formula, space group, method, result
TlEuPS4, Pnma, ML-r2SCAN and r2SCAN+rVV10, electronic permittivity 5.8
SnSiAs2, Cm, ML-r2SCAN, electronic permittivity by r2SCAN 10